ML-r2SCAN+rVV10 with HSE06 band edges gives the trigonal SrMg2As2(10-11)/orthorhombic phosphorus(010) heterojunction a valence-band edge of SrMg2As2 above that of P of 0.1 eV.
ML-DFT-r2SCAN gives C1 Cr1 Ga1 Mo1 in P6_3mc, no. 186 a ΔEf of -0.1 eV per atom.
ML-r2SCAN+rVV10 predicts that melt-quenched amorphous Al42B31N27 (mass density 2.561 g cm⁻³) (remark: a learned potential made the glass) has a per-atom formation energy of -0.5 eV per atom.
ML-r2SCAN with HSE06 band edges gives the interface between AuZn and O-terminated diamond(100) (remark: this method failed a lab check) an electron injection barrier of 3.4 eV.
ML-r2SCAN+U+rVV10 predicts that Cr5 P8 Se16 Te16 Ti5(01-2) in P-1, no. 2 has a surface energy γ of 0.3 J m⁻².
ML-r2SCAN with HSE06 band edges gives O on S's site in Ge3Ir2S3 in R-3 (in the growth that favours it most) (remark: further charges may be stable) a midgap formation energy of 1.4 eV.
ML-DFT-r2SCAN gives In4 La1 Sr3 Zn2 in Pm, no. 6 an estimated band-gap energy of 0.0 eV.
ML-DFT-r2SCAN predicts that the interface between BiGa and a-Al2O3 (remark: a learned potential made the glass) has an unrelaxed W_sep of 0.4 J m⁻².
ML-r2SCAN+rVV10 gives a neutral vacant Te site in Al1 Ba1 Na1 P1 Sb1 Sr2 Te2 in P2_1/c, no. 14 (Te-rich) a formation enthalpy of 4.5 eV.
ML-DFT-r2SCAN gives the interface between Nb3Se4 and zinc oxide (10-10) a specific interfacial energy of 0.5 J m⁻².
an ML model of a dielectric-dependent hybrid + spin-orbit coupling predicts that the Ca0.5Pb0.5Zr0.5Hf0.5O3–La0.5Bi0.5LuO3 heterointerface on LaScO3(001) (remark: this method failed a lab check) has a conduction-band edge of La0.5Bi0.5LuO3 above that of Ca0.5Pb0.5Zr0.5Hf0.5O3 of -0.6 eV.
ML-DFT-r2SCAN gives Ac2 O8 Pb1 Sr1 Ti1 in P6_3/mmc, no. 194 a high-frequency relative permittivity of 4.7.
ML-r2SCAN+rVV10 predicts that Ge1 In2 Se5 in Pc, no. 7 has an electron band mass of 0.24 mₑ.
ML-RPBE predicts that Ba2 Fe16 N16 Na3(102) in I-4, no. 82 has an Ead of H using RPBE of -0.6 eV.
ML-DFT-r2SCAN gives the (010) surface of Sr2ZrV2P2O14 in P-1 (from the bulk band edges) a VBM depth below vacuum of 7.4 eV.
ML-DFT-r2SCAN predicts that Fe1 Ge1 Ni1(001) in Pnma, no. 62 has a work function φ of 4.6 eV.
ML-DFT-r2SCAN predicts that D03 PrMg3 has a bulk resistivity at room temperature of 17 micro-ohm cm.
ML-DFT-r2SCAN gives a neutral vacant vanadium site in La4 O12 Si2 Te2 V1 in P-1, no. 2 (V-rich) a formation enthalpy of 4.2 eV.
ML-HSE06 on a learned potential's paths predicts that Ba migration by the vacancy mechanism in Ba7SrTi8O24 in I4mm (charge: 2, path: the easiest) has an activation energy for migration of 4.4 eV.
ML-r2SCAN+rVV10 on a learned potential's paths predicts that vacancy-mediated Sb self-diffusion in Sb2 Se3 in R-3m, no. 166 (ion charge: 3, path: the easiest) has an activation energy for migration of 0.9 eV.
ML-r2SCAN+rVV10 with HSE06 band edges gives cobalt(0001) in contact with strontium stannate (001) (orthorhombic perovskite type) an electron injection barrier of 0.2 eV.
ML-DFT-r2SCAN predicts that C4H5N3O2 in P2_1/c, no. 14 has an average LTC at 300 K excluding isotope scattering, from r2SCAN Boltzmann transport calculations of 2.0 W/(m·K).
ML-HSE06 + spin-orbit coupling gives the GaPSb (Sb fraction 0.875)–In0.75Al0.25As0.875Sb0.125 heterointerface on InAs(001) (remark: this method failed a lab check) a valence-band edge of GaP0.125Sb0.875 above that of In0.75Al0.25As0.875Sb0.125 of 0.5 eV.
ML-r2SCAN+rVV10 gives melt-quenched amorphous 52ZnO·48ZrO2 (remark: a learned potential made the glass) a ρ of 5.5 g/cm^3.